Estimated by a model fitted to DFT

{"compound": "zircon-type HfSiO4", "space_group": "No. 141", "system": "nitrogen diffusing interstitially, singly positive", "method": "surrogate r2SCAN", "migration barrier [eV]": 1.87}
{"compound": "β-Ga2O3", "space_group": "No. 12", "system": "manganese diffusing interstitially, net charge +4", "method": "estimated r2SCAN", "migration barrier [eV]": 1.19}
{"compound": "InGaAs2", "space_group": "P-4m2", "system": "Al migration by the interstitial mechanism, ordered zinc-blende, charge +1", "method": "ML-r2SCAN", "migration barrier [eV]": 1.03}
{"compound": "zinc-blende AlAs", "space_group": "No. 216", "system": "migration of the Nb_Al–V_Al pair, singly negative", "method": "estimated HSE06", "migration barrier [eV]": 2.09}
{"compound": "wurtzite AlN", "space_group": "No. 186", "system": "manganese diffusing interstitially, doubly positive", "method": "ML-estimated r2SCAN", "migration barrier [eV]": 2.07}
{"compound": "4H-SiC", "space_group": "No. 186", "system": "migration of the Cl_C–V_C pair, singly negative", "method": "ML-predicted HSE06", "migration barrier [eV]": 3.85}
{"compound": "SnO", "space_group": "P4/nmm", "system": "Co migration by the interstitial mechanism, tetragonal, charge +1", "method": "ML-HSE06", "migration barrier [eV]": 0.73}
{"compound": "β-Si3N4", "space_group": "No. 176", "system": "iron diffusing interstitially, doubly positive", "method": "ML-estimated r2SCAN", "migration barrier [eV]": 0.35}